ML estimates for possibly hypothetical materials (not simulated directly):

When the ScCu₂Ga/AlGaAs₂(110) contact is calculated with ML-r2SCAN with HSE06 band edges (remark: this method failed a lab check), the Schottky barrier height for electrons is 0.67 eV.
We ran ML-r2SCAN on Y₄Al₄AgGeAu (P6₃/mmc, #194) and found that its unscreened plasma frequency is 2.65 eV.
When C₁₄H₂₆Cl₄Hg₂N₂O₄P₂S₂ (P-1, #2) is calculated with ML-r2SCAN, the ε_elec from r2SCAN is 2.95.
We ran an ML model of a learned potential on amorphous Si0.49Sr0.44La0.07O1.525 and found that its density (d) is 3.72 g/cm3.
When NaBe₄Ge₇B₃O₂₃ (Pna2₁, #33) (temp. 300 K) is calculated with ML-r2SCAN, the lattice thermal conductivity κl in the absence of isotopic disorder is 3.4 W/(m K).
When Rb₂BaThO₄ (P2/m, #10) is calculated with ML-r2SCAN (remark: without LO-TO splitting), the maximum zone-center phonon frequency (no LO-TO splitting) is 503 cm⁻¹.
When Al(111) on Al-ended Ti2AlC(0001) (211 MAX structure) is calculated with ML-r2SCAN+rVV10 (remark: this method failed a lab check), the interfacial work of separation is 2.10 J m-2.
We ran ML-r2SCAN on the (111) facet of Sc₃Ga (Pm-3n, #223) and found that its electron work function is 3.30 eV.
When Lu₃Y₁₃O₂₄ (P1, #1) is calculated with ML-r2SCAN, the heat of formation is -3.88 eV atom⁻¹.
When Zr2Pd on GaN(0001) is calculated with ML-r2SCAN, the interfacial energy per unit area (γ_int) is -0.59 J m-2.
When MgTiNi₄ (C2/m, #12) is calculated with ML-r2SCAN, the heat of formation is -0.24 eV atom⁻¹.
We ran ML-r2SCAN+rVV10 on HoTe(100) (Fm-3m) on an InGaN₂(100) (Pmc2₁) [wurtzite (11-20)] substrate (remark: this method failed a lab check) and found that its interfacial work of separation is 1.85 J m-2.
We ran ML-r2SCAN on BaLaPd₂Ni₂ (P-3m1, #164) and found that its unscreened plasma frequency is 2.90 eV.
We ran ML-r2SCAN on amorphous Ta52Sr48 oxide (remark: a learned potential made the glass) and found that its DC dielectric constant is 14.2.
When 1L h-BN on a Ru(0001) electrode is calculated with ML-r2SCAN+rVV10, the ideal work of separation (unrelaxed) is 0.46 J m-2.
We ran ML-r2SCAN with HSE06 band edges on Fe(Sr) in LiSr₂ReN₄ (P2₁/m, #11) (in the growth regime where the defect forms most readily) (remark: further charges may be stable) and found that its defect formation energy with EF halfway between the VBM and CBM is 2.48 eV.
We ran ML-r2SCAN on Cl solute in Ag at 650 K and found that its ΔG_seg (bulk → GB) is -0.49 eV.
When BaYAgTe₂Se (Cmcm, #63) is calculated with ML-HSE06+D3, the estimated Eg is 1.46 eV.
We ran ML-r2SCAN+rVV10 on amorphous Sr97Mg3 oxynitride with 22% N (remark: a learned potential made the glass) and found that its Young modulus is 46.7 GPa.
When amorphous (Al₂O₃)₀.₇₃₉(PbO)₀.₂₆₁ is calculated with ML-r2SCAN (remark: a learned potential made the glass), the DC dielectric constant is 10.2.
We ran ML-r2SCAN on Ba₁₅YMg₂₁Ge₃₀ (C2/m, #12) and found that its bulk modulus K is 45.5 GPa.
When ordered AgTe₀.₅Se₀.₅ (P1, #1) is calculated with ML-HSE06, the estimated Eg is 0.05 eV.
We ran ML-PBEsol on ZrV₅Mo₆ (Immm, #71) and found that its electron-phonon resistivity at 300 K is 13.0 micro-ohm cm.
When a BaCl₂(100) (Pnma)/Ta₃N₅(001) (Cmcm) heterostructure is calculated with ML-r2SCAN+rVV10 with HSE06 band edges, the VBM of BaCl₂ relative to Ta₃N₅ is -2.53 eV.